## Ba0.5Ca0.5Sn0.5Ti0.5O3/KNbO3 heterojunction (substrate: PbZr0.25Ti0.75O3(001))
an ML model of a dielectric-dependent hybrid+SOC results
remark: this method failed a lab check
valence-band edge of Ba0.5Ca0.5Sn0.5Ti0.5O3 above that of KNbO3: -0.39 eV

## LaAl0.25Sc0.75O3/SrHfO3 on KTaO3(001)
an ML model of a dielectric-dependent hybrid+SOC results
remark: this method failed a lab check
valence-band edge of LaAl0.25Sc0.75O3 above that of SrHfO3: 0.54 eV

## AgTaxNb1−xO3 (x = 0.5)/BiYO3 heterojunction (substrate: K0.5Ag0.5Ta0.5Nb0.5O3(001))
an ML model of a dielectric-dependent hybrid+SOC results
remark: this method failed a lab check
valence-band edge of AgTa0.5Nb0.5O3 above that of BiYO3: -0.47 eV

## β-AlxIn1−xGaO3 (x = 0.5)/β-(InxGa1−x)2O3 (x = 0.25) heterojunction (substrate: β-In0.25Ga1.75O3(−201))
an ML model of a dielectric-dependent hybrid+SOC results
remark: this method failed a lab check
valence-band edge of β-Al0.5In0.5GaO3 above that of β-In0.5Ga1.5O3: 0.07 eV

## BaTiO3/Ba0.5Pb0.5Sn0.25Ti0.75O3 heterojunction (substrate: K0.5Na0.5TaO3(001))
an ML model of a dielectric-dependent hybrid+SOC results
remark: this method failed a lab check
valence-band edge of BaTiO3 above that of Ba0.5Pb0.5Sn0.25Ti0.75O3: -0.36 eV

## AgNbO3/LaGa0.5Sc0.5O3 on La0.5Bi0.5Al0.5Sc0.5O3(001)
an ML model of a dielectric-dependent hybrid+SOC results
remark: this method failed a lab check
valence-band edge of AgNbO3 above that of LaGa0.5Sc0.5O3: 1.01 eV

## Ba0.5Pb0.5Sn0.75Ti0.25O3/SrHfxSn1−xO3 (x = 0.25) heterojunction (substrate: NdGaO3(001))
an ML model of a dielectric-dependent hybrid+SOC results
remark: this method failed a lab check
valence-band edge of Ba0.5Pb0.5Sn0.75Ti0.25O3 above that of SrHf0.25Sn0.75O3: 1.03 eV

## Sr0.5Pb0.5Zr0.25Ti0.75O3/Ba0.5Pb0.5Sn0.25Ti0.75O3 heterojunction (substrate: Ba0.5Sr0.5Sn0.25Ge0.75O3(001))
an ML model of a dielectric-dependent hybrid+SOC results
remark: this method failed a lab check
valence-band edge of Sr0.5Pb0.5Zr0.25Ti0.75O3 above that of Ba0.5Pb0.5Sn0.25Ti0.75O3: 0.35 eV